Machine-learning estimates, not calculations

According to estimated r²SCAN+rVV10, yttrium disilicide (11-20) (P6/mmm)/lead(110) (Fm-3m) has a work of separation of 1 J/m².